A fitted model's guesses for possibly hypothetical materials.

crystal; space group; functional; result
Nb3MoSe8; Pm; ML-DFT-r2SCAN; interband ε2 (0.5 eV) 8.0
LaMgAg3; Pmm2; ML-DFT-r2SCAN; absorption of a small sphere in water (700 to 1350 nm) 4.41 μm²/μm³